KTbCdTe3 (P21/c); ML-r2SCAN+rVV10; C13 14 GPa
Cu3PO4 (C2/m); ML-DFT (r2SCAN); C13 45 GPa
CaLa8Rh4 (C2/m); ML-DFT (r2SCAN); C13 18 GPa
La4ZrTa (P-4); ML-DFT (r2SCAN); C13 24 GPa
LaCsIr2B2 (Cmmm); ML-DFT (r2SCAN); C13 24 GPa
Sc4ThTe3 (I4/mmm, No. 139); ML-r2SCAN+rVV10; C13 42 GPa
GdLu7Mo12O48 (P1); ML-DFT (r2SCAN); C13 28 GPa
tetragonal PdBi2; ML-r2SCAN+rVV10; C13 52 GPa